Output of a DFT surrogate for real and hypothetical materials

formula; symmetry; case; theory; surface energy [J/m²]
(11-28)-oriented hexagonal ordered CaTe0.5Se0.5 surface; P6_3/mmc, no. 194; -; ML-r²SCAN+rVV10; 0.73
Mn2Co5SiB2; P4/mbm; (211) surface; ML-DFT-r2SCAN; 2.58
(1 3 1)-oriented monoclinic LiLa5Bi6 surface; C2/m, no. 12; -; ML-r²SCAN+rVV10; 0.66
(1 1 2)-oriented orthorhombic Sc2ZrMoReOs3 surface; Pmm2, no. 25; -; ML-DFT-r2SCAN; 2.66